* GaAl3Sb4 (space group Cm), Mg on Ga's site: ML-r²SCAN with HSE06 band edges (remark: further charges may be stable) acceptor ionization energy (0/−1) 0.0 eV